{"compound": "single-layer ZrSe2 on a TiC(100) electrode", "method": "ML-r²SCAN+rVV10 with HSE06 band edges", "remark": "this method failed a lab check", "electron barrier height [eV]": 0.25}
{"compound": "monolayer PdSe2 on IrTe2", "method": "ML-r²SCAN+rVV10 with HSE06 band edges", "remark": "this method failed a lab check", "electron barrier height [eV]": 1.21}
{"compound": "single-layer MoS2 on a CoSi2(110) electrode", "method": "ML-r²SCAN+rVV10 with HSE06 band edges", "remark": "this method failed a lab check", "electron barrier height [eV]": 0.58}
{"compound": "single-layer PtSe2 on an Ag(111) electrode", "method": "ML-r²SCAN+rVV10 with HSE06 band edges", "remark": "this method failed a lab check", "electron barrier height [eV]": 0.73}
{"compound": "single-layer GaSe on a NbSe2 electrode", "method": "ML-r²SCAN+rVV10 with HSE06 band edges", "remark": "this method failed a lab check", "electron barrier height [eV]": 2.16}
{"compound": "single-layer ZrNCl on a graphite electrode", "method": "ML-r²SCAN+rVV10 with HSE06 band edges", "remark": "this method failed a lab check", "electron barrier height [eV]": 0.24}
{"compound": "single-layer BiOBr on a Bi(01-12) electrode", "method": "ML-r²SCAN+rVV10 with HSE06 band edges", "remark": "this method failed a lab check", "electron barrier height [eV]": -0.34}
{"compound": "single-layer ZrNCl on a Td-WTe2 electrode", "method": "ML-r²SCAN+rVV10 with HSE06 band edges", "remark": "this method failed a lab check", "electron barrier height [eV]": 0.21}
{"compound": "single-layer ZrNCl on an IrTe2 electrode", "method": "ML-r²SCAN+rVV10 with HSE06 band edges", "remark": "this method failed a lab check", "electron barrier height [eV]": 0.45}
{"compound": "single-layer WSe2 on a RhTe2 electrode", "method": "ML-r²SCAN+rVV10 with HSE06 band edges", "remark": "this method failed a lab check", "electron barrier height [eV]": 1.26}
{"compound": "single-layer PtSe2 on a ZrSiTe electrode", "method": "ML-r²SCAN+rVV10 with HSE06 band edges", "remark": "this method failed a lab check", "electron barrier height [eV]": 0.95}
{"compound": "single-layer PtSe2 on a NbSe2 electrode", "method": "ML-r²SCAN+rVV10 with HSE06 band edges", "remark": "this method failed a lab check", "electron barrier height [eV]": 1.34}
{"compound": "single-layer MoSSe (S side down) on a Ti2CCl2 electrode", "method": "ML-r²SCAN+rVV10 with HSE06 band edges", "remark": "this method failed a lab check", "electron barrier height [eV]": 0.38}
{"compound": "single-layer InSe on an IrTe2 electrode", "method": "ML-r²SCAN+rVV10 with HSE06 band edges", "remark": "this method failed a lab check", "electron barrier height [eV]": 0.84}
{"compound": "single-layer ZrSe2 on a W(110) electrode", "method": "ML-r²SCAN+rVV10 with HSE06 band edges", "remark": "this method failed a lab check", "electron barrier height [eV]": 0.37}
{"compound": "single-layer SnS on a Cd(10-10) electrode", "method": "ML-r²SCAN+rVV10 with HSE06 band edges", "remark": "this method failed a lab check", "electron barrier height [eV]": 0.84}
{"compound": "single-layer MoSe2 on a WSi2(110) electrode", "method": "ML-r²SCAN+rVV10 with HSE06 band edges", "remark": "this method failed a lab check", "electron barrier height [eV]": 0.60}
{"compound": "single-layer ZrSe2 on a Sb(01-12) electrode", "method": "ML-r²SCAN+rVV10 with HSE06 band edges", "remark": "this method failed a lab check", "electron barrier height [eV]": 0.23}
{"compound": "single-layer WSSe (S side down) on a Ta(100) electrode", "method": "ML-r²SCAN+rVV10 with HSE06 band edges", "remark": "this method failed a lab check", "electron barrier height [eV]": 0.71}
{"compound": "single-layer SnSe2 on a Sb(0001) electrode", "method": "ML-r²SCAN+rVV10 with HSE06 band edges", "remark": "this method failed a lab check", "electron barrier height [eV]": 0.13}
{"compound": "single-layer ZrNCl on a TaSe2 electrode", "method": "ML-r²SCAN+rVV10 with HSE06 band edges", "remark": "this method failed a lab check", "electron barrier height [eV]": 0.99}
{"compound": "single-layer MoS2 on a Ru(10-11) electrode", "method": "ML-r²SCAN+rVV10 with HSE06 band edges", "remark": "this method failed a lab check", "electron barrier height [eV]": 0.84}
{"compound": "single-layer PtSe2 on a PdTe2 electrode", "method": "ML-r²SCAN+rVV10 with HSE06 band edges", "remark": "this method failed a lab check", "electron barrier height [eV]": 0.75}
{"compound": "monolayer WS2 on PtTe2", "method": "ML-r²SCAN+rVV10 with HSE06 band edges", "remark": "this method failed a lab check", "electron barrier height [eV]": 0.61}